A fitted model's guesses for known or invented materials:

When non-crystalline Ta$_2$O$_5$-Ga$_2$O$_3$-SrO (33.3 mol% SrO and 20.8 mol% Ga$_2$O$_3$, balance Ta$_2$O$_5$) is calculated with ML-r²SCAN+rVV10 (remark: a learned potential made the glass), the elastic modulus is 81 GPa.
We ran ML-r²SCAN+rVV10 on non-crystalline Ti$_{37}$P$_{29}$C$_{19}$W$_{15}$ (ρ = 2.798 g/cm³) (remark: a learned potential made the glass) and found that its elastic modulus is 231 GPa.
We ran ML-r²SCAN on non-crystalline B$_{49}$Co$_{36}$Ni$_{15}$ (remark: a learned potential made the glass; the modulus is about 15% above a fully relaxed glass's) and found that its elastic modulus is 212 GPa.
When non-crystalline N$_{36}$La$_{30}$H$_{25}$Y$_9$ (ρ = 2.541 g/cm³) is calculated with ML-r²SCAN+rVV10 (remark: a learned potential made the glass), the elastic modulus is 96 GPa.
We ran ML-r²SCAN+rVV10 on non-crystalline BaO/Na$_2$O-doped SiO$_2$ (13.3 mol% BaO and 2 mol% Na$_2$O) (remark: a learned potential made the glass) and found that its elastic modulus is 57 GPa.
When amorphous Te52Hf43Ta5 oxynitride with 47% N is calculated with ML-r²SCAN+rVV10 (remark: a learned potential made the glass), the elastic modulus is 87 GPa.
We ran ML-r²SCAN+rVV10 on amorphous Ti66Sr26Hf8 oxide (remark: a learned potential made the glass) and found that its elastic modulus is 97 GPa.
When non-crystalline Si$_{44}$B$_{33}$Ge$_{23}$ (ρ = 2.236 g/cm³) is calculated with ML-r²SCAN+rVV10 (remark: a learned potential made the glass), the elastic modulus is 124 GPa.